# Neural-network predictions (not first-principles results)

glassy SiMgHfO$_x$ (Si:Mg:Hf = 58:36:6) by ML-r2SCAN (remark: a learned potential made the glass) => ε(0) 6.73
a-Ga21Ge14Te65 by ML-r2SCAN (remark: a learned potential made the glass) => ε(0) 20.9
a-Si0.84Bi0.16O1.92 by ML-r2SCAN (remark: a learned potential made the glass) => ε(0) 5.47
amorphous Sn46Sb29Zn25 oxide by ML-r2SCAN (remark: a learned potential made the glass) => ε(0) 14.5
a-Sn0.46Zn0.4Ga0.09Hf0.05O1.555 by ML-r2SCAN (remark: a learned potential made the glass) => ε(0) 14.7
amorphous Ni72Al12La12Zr4 oxide by ML-r2SCAN (remark: a learned potential made the glass) => ε(0) 14.6
a-Hf0.46Si0.31Ti0.23O2 by ML-r2SCAN (remark: a learned potential made the glass) => ε(0) 13.4
a-SiMgOxNy (Si:Mg = 87:13, O:N = 84:16) by ML-r2SCAN (remark: a learned potential made the glass) => ε(0) 5.27
a-SiBaOxNy (Si:Ba = 72:28, O:N = 81:19) by ML-r2SCAN (remark: a learned potential made the glass) => ε(0) 8.6
a-Ge0.44Ti0.33Sr0.23O1.77 by ML-r2SCAN (remark: a learned potential made the glass) => ε(0) 12.7
a-HfYOxNy (Hf:Y = 88:12, O:N = 78:22) by ML-r2SCAN (remark: a learned potential made the glass) => ε(0) 21.7
amorphous As27In37Se36 by ML-r2SCAN (remark: a learned potential made the glass) => ε(0) 20.2